Machine-learning estimates, not calculations

* Na(110)/N-ended tungsten carbide-structured TaN(10−12): ML-r²SCAN+rVV10 (remark: this method has passed no lab check, and failed one on pairs that react) interfacial cleavage energy 1.36 J/m^2
* TiN(001)/Pb-ended PbTiO3(100): ML-r²SCAN+rVV10 (remark: this method failed a lab check: a work of adhesion's change between two substrates) interfacial cleavage energy 0.66 J/m^2
* BP(110) on top of bixbyite-type Pr2O3(110): ML-r²SCAN+rVV10 work of separation (WoS) 1.18 J/m^2
* Co2MnGa(110) on top of Ba2ZnAs2(010): ML-r²SCAN+rVV10 (remark: this method failed a lab check: work of separation) work of separation (WoS) 1.27 J/m^2
* WC(11-20) on top of Li(110): ML-r²SCAN+rVV10 work of separation (WoS) 2.55 J/m^2
* Na(110) on top of CaSb2O6(11-20): ML-r²SCAN+rVV10 (remark: this method failed a lab check: work of separation) work of separation (WoS) 2.06 J/m^2
* P4/mbm Hf3Ge2(100) on Pnma Co2Si(100): ML-r²SCAN+rVV10 work of separation (WoS) 5.62 J/m^2
* Th(100) on top of Mo5Si3(110): ML-r²SCAN+rVV10 work of separation (WoS) 3.19 J/m^2
* Fd-3m Pd13Te3(100) on Fm-3m PbS(100): ML-r²SCAN+rVV10 (remark: this method failed a lab check: work of separation) work of separation (WoS) 1.44 J/m^2
* NiGe(001) on top of Rh(111): ML-r²SCAN+rVV10 work of separation (WoS) 3.53 J/m^2
* Fm-3m Pt(111) on P-3m1 CaO2H2(0001): ML-r²SCAN+rVV10 (remark: this method failed a lab check: work of separation) work of separation (WoS) 0.59 J/m^2
* P-4m2 Ga2AsP(100) [zincblende (110)] on P-43m Cu3TaSe4(110): ML-r²SCAN+rVV10 work of separation (WoS) 0.87 J/m^2
* I41md NbAs(001) on Cmcm FeAl6(111): ML-r²SCAN+rVV10 work of separation (WoS) 3.9 J/m^2
* Ni2Ge(100) on top of HfSi(001): ML-r²SCAN+rVV10 work of separation (WoS) 3.58 J/m^2
* SiC(111)B [F-43m] on top of MnPS3(001): ML-r²SCAN+rVV10 work of separation (WoS) 0.77 J/m^2
* Al(110) on top of ScAl3(100): ML-r²SCAN+rVV10 work of separation (WoS) 1.98 J/m^2
* SiO2(001) [P43212] on top of Ca2Ta2O7(100): ML-r²SCAN+rVV10 work of separation (WoS) 2.72 J/m^2
* Li(100) on top of CoAl(100): ML-r²SCAN+rVV10 work of separation (WoS) 2.86 J/m^2
* Ba3GeO(010) on top of Ba4As2O(001): ML-r²SCAN+rVV10 work of separation (WoS) 0.86 J/m^2
* Fm-3m LaH2(111) on P63/mmc RhTe(10-11): ML-r²SCAN+rVV10 work of separation (WoS) 2.08 J/m^2
* CaTiO3(100) on top of ScPtSb(110): ML-r²SCAN+rVV10 work of separation (WoS) 1.2 J/m^2
* Sc5Ge3(0001) on top of SrMg2Sb2(0001): ML-r²SCAN+rVV10 (remark: this method failed a lab check: work of separation) work of separation (WoS) 2.06 J/m^2
* TiAl3(112) on top of NiAs(10-10): ML-r²SCAN+rVV10 work of separation (WoS) 2.21 J/m^2
* Pbcn Mo2C(101) on Fm-3m Ca(111): ML-r²SCAN+rVV10 work of separation (WoS) 2.47 J/m^2
* MgTe2(110) on top of YN(100): ML-r²SCAN+rVV10 work of separation (WoS) 0.91 J/m^2
* YZn(100) on top of SrCl2(110): ML-r²SCAN+rVV10 (remark: this method failed a lab check: work of separation) work of separation (WoS) 0.7 J/m^2
* Cu3Au(110) on top of Ge(100): ML-r²SCAN+rVV10 (remark: this method failed a lab check: work of separation) work of separation (WoS) 2.24 J/m^2
* Pt3Sn(111)/B-ended HfB2(0001): ML-r²SCAN+rVV10 (remark: this method has passed no lab check, and failed one on pairs that react) interfacial cleavage energy 3.5 J/m^2
* Ni3S2(10-11) on top of TiN(100): ML-r²SCAN+rVV10 work of separation (WoS) 1.26 J/m^2
* Cmcm TiSi2(010) on Fm-3m RbBr(100): ML-r²SCAN+rVV10 (remark: this method failed a lab check: work of separation) work of separation (WoS) 0.51 J/m^2
* RuAl(110)/ThO2(111): ML-r²SCAN+rVV10 (remark: this method failed a lab check: a work of adhesion's change between two substrates) interfacial cleavage energy 1.27 J/m^2
* ZnO(10-10) on top of RbDyO2(10-11): ML-r²SCAN+rVV10 work of separation (WoS) 0.72 J/m^2